Surrogate-model predictions

At the ML-HSE level, the carbon–silicon complex (C$_\text{O}$–Si$_\text{La}$) in hexagonal La$_2$O$_3$ (remark: shallow levels aren't counted) shows a transition level (+7/+5) above E$_v$ of 2.12 eV.
At the ML-predicted HSE level, the silver–silicon complex (Ag$_\text{Ge}$–Si$_\text{Ge}$) in rutile GeO$_2$ (space group P4$_2$/mnm) (remark: shallow levels aren't counted) shows an acceptor ionization energy (0/-1) of 0.98 eV.
At the estimated HSE level, Ag on Ga's site next to As on Ga's site in wurtzite GaN (space group P63mc) (remark: shallow levels aren't counted) shows a double donor level (+2/+1) above E$_v$ of 0.1 eV.
According to ML-estimated HSE, the phosphorus–vacancy complex (P$_\text{C}$–V$_\text{C}$) in 4H-SiC (remark: shallow levels aren't counted) has an acceptor ionization energy (0/-1) of 2.23 eV.
At the ML-predicted HSE level, the niobium–copper complex (Nb$_\text{Hf}$–Cu$_\text{i}$) in monoclinic HfO$_2$ (space group P2$_1$/c) (remark: shallow levels aren't counted) shows a double donor level (+2/+1) above E$_v$ of 3.43 eV.
According to surrogate HSE, As on N's site next to Na on Al's site in wurtzite AlN (space group P63mc) (remark: shallow levels aren't counted) has a donor level (+1/0) above E$_v$ of 1.73 eV.
At the ML-estimated HSE level, the beryllium–tin complex (Be$_\text{Al}$–Sn$_\text{Al}$) in corundum (Al$_2$O$_3$) (remark: shallow levels aren't counted) shows a donor level (+1/0) above E$_v$ of 0.69 eV.
At the ML-HSE level, the strontium–vacancy complex (Sr$_\text{Si}$–V$_\text{O}$) in zircon-type HfSiO$_4$ (remark: shallow levels aren't counted) shows a transition level (+2/0) above E$_v$ of 1.41 eV.